Cr(110) contact to monolayer WSe2 by ML-r²SCAN+rVV10 with HSE06 band edges (remark: this method failed a lab check) → Schottky barrier Φn 0.79 eV
monolayer phosphorene on Ir(100) by ML-r²SCAN+rVV10 with HSE06 band edges (remark: this method failed a lab check) → Schottky barrier Φn 0.28 eV